Rough figures, taken from calculations and perturbed at random

{"compound": "sinoite (disilicon dinitride oxide)", "system": "silicon–nitrogen divacancy", "method": "approximate HSE", "remark": "v_N–v_Si can rearrange into a lower defect; v_N can rearrange into a lower defect; v_Si can rearrange into a lower defect", "pair binding energy (V(N)^+ + V(Si)^- -> (V(N)–V(Si))^0, isolated defects minus complex) [eV]": 4.86}
{"compound": "diamond cubic Si", "space_group": "Fd-3m", "system": "Se on Si's site next to interstitial Ni", "method": "approximate HSE", "pair binding energy (Se(Si)^+ + Ni(i)^0 -> (Se(Si)–Ni(i))^+, isolated defects minus complex) [eV]": 0.3}
{"compound": "alpha-aluminum(III) oxide", "space_group": "R-3c, rhombohedral", "system": "native O interstitial neighboring Al-site Hf", "method": "approximate HSE", "pair binding energy (Hf(Al)^+ + O(i)^+ -> (Hf(Al)–O(i))^2+, isolated defects minus complex) [eV]": 0.16}
{"compound": "monoclinic ZrO2", "space_group": "P21/c", "system": "Hf on Zr's site next to Ti on Zr's site", "method": "approximate HSE", "pair binding energy (Hf(Zr)^0 + Ti(Zr)^+ -> (Hf(Zr)–Ti(Zr))^+, isolated defects minus complex) [eV]": 0.03}
{"compound": "AlN (aluminium nitride)", "system": "Al-site Ge neighboring Al-site Ge", "method": "approximate HSE", "pair binding energy (Ge(Al)^+ + Ge(Al)^+ -> (Ge(Al)–Ge(Al))^2+, isolated defects minus complex) [eV]": -0.74}
{"compound": "2H-moly disulfide", "space_group": "P63/mmc, hexagonal", "system": "S vacancy neighboring S-site P", "method": "approximate HSE", "pair binding energy (neutral pair from neutral constituents, isolated defects minus complex) [eV]": -0.24}
{"compound": "wurtzite ZnO", "space_group": "P63mc", "system": "Al on Zn's site next to Li on Zn's site", "method": "approximate HSE", "remark": "a level of Li_Zn(0) may be missing; Li_Zn probably holds its hole too weakly here", "pair binding energy (neutral pair from neutral constituents, isolated defects minus complex) [eV]": 2.79}
{"compound": "β-trisilicon tetranitride", "space_group": "P63/m, hexagonal", "system": "N vacancy neighboring Si-site C", "method": "approximate HSE", "remark": "C_Si–v_N(-3) can rearrange into a lower defect; C_Si–v_N can rearrange into a lower defect", "pair binding energy (C(Si)^2- + V(N)^- -> (C(Si)–V(N))^3-, isolated defects minus complex) [eV]": 1.99}
{"compound": "cubic BAs", "space_group": "F-43m", "system": "Si on B's site next to Si on B's site", "method": "approximate HSE", "pair binding energy (Fermi level in the middle of the gap, isolated defects minus complex) [eV]": -0.35}
{"compound": "β-gallium sesquioxide", "system": "Ga-site Ti neighboring O-site C", "method": "approximate HSE", "pair binding energy (Fermi level at the conduction band minimum, isolated defects minus complex) [eV]": 0.5}
{"compound": "wurtzite GaN", "space_group": "P63mc", "system": "As on N's site next to Ge on Ga's site", "method": "approximate HSE", "pair binding energy (neutral pair from neutral constituents, isolated defects minus complex) [eV]": -0.24}
{"compound": "ordered Hf0.5Zr0.5O2", "space_group": "Pc, monoclinic", "system": "Hf-site La neighboring O-site F, compositionally ordered alloy", "method": "approximate HSE", "pair binding energy (F(O)^+ + La(Hf)^0 -> (F(O)–La(Hf))^+, isolated defects minus complex) [eV]": 0.35}
{"compound": "α-quartz silicon(IV) oxide", "system": "H interstitial neighboring Si-site Ge", "method": "approximate HSE", "pair binding energy (neutral pair from neutral constituents, isolated defects minus complex) [eV]": 0.73}
{"compound": "monoclinic HfO2", "space_group": "P21/c", "system": "F on O's site next to Sc on Hf's site", "method": "approximate HSE", "pair binding energy (F(O)^+ + Sc(Hf)^0 -> (F(O)–Sc(Hf))^+, isolated defects minus complex) [eV]": 0.59}
{"compound": "zinc-blende InP", "space_group": "F-43m", "system": "Cd on In's site next to Se on P's site", "method": "approximate HSE", "pair binding energy (Cd(In)^- + Se(P)^+ -> (Cd(In)–Se(P))^0, isolated defects minus complex) [eV]": 0.23}
{"compound": "cubic Y2O3", "space_group": "Ia-3", "system": "Al on Y's site next to interstitial O", "method": "approximate HSE", "pair binding energy (neutral pair from neutral constituents, isolated defects minus complex) [eV]": 1.13}
{"compound": "hexagonal lanthanum sesquioxide", "space_group": "P-3m1, trigonal", "system": "La-site Al neighboring La-site Al", "method": "approximate HSE", "pair binding energy (Fermi level in the middle of the gap, isolated defects minus complex) [eV]": 0.72}
{"compound": "fluorite calcium difluoride", "system": "H interstitial neighboring F-site O", "method": "approximate HSE", "pair binding energy (O(F)^- + H(i)^+ -> (O(F)–H(i))^0, isolated defects minus complex) [eV]": 2.78}
{"compound": "tetragonal rutile tin(IV) oxide", "system": "Sn-site Zn neighboring Sn-site Zn", "method": "approximate HSE", "remark": "Zn_Sn–Zn_Sn(-4) may not be converged", "pair binding energy (Zn(Sn)^2- + Zn(Sn)^2- -> (Zn(Sn)–Zn(Sn))^4-, isolated defects minus complex) [eV]": -1.53}
{"compound": "h-BN", "space_group": "P63/mmc", "system": "B on N's site next to B on N's site", "method": "approximate HSE", "remark": "B_N(+1) may not be converged", "pair binding energy (Fermi level at the valence band maximum, isolated defects minus complex) [eV]": 2.91}
{"compound": "GaAs (gallium monoarsenide)", "system": "As-site Si neighboring Ga-site Cu", "method": "approximate HSE", "remark": "Cu_Ga–Si_As can rearrange into a lower defect", "pair binding energy (Fermi level at the valence band maximum, isolated defects minus complex) [eV]": 0.05}
{"compound": "C", "space_group": "Fd-3m", "system": "Al on C's site next to S on C's site", "method": "approximate HSE", "pair binding energy (Al(C)^- + S(C)^0 -> (Al(C)–S(C))^-, isolated defects minus complex) [eV]": 0.18}
{"compound": "CuAu-type In0.5Ga0.5As", "system": "Ga-site Si neighboring As-site S, compositionally ordered alloy", "method": "approximate HSE", "pair binding energy (neutral pair from neutral constituents, isolated defects minus complex) [eV]": -0.35}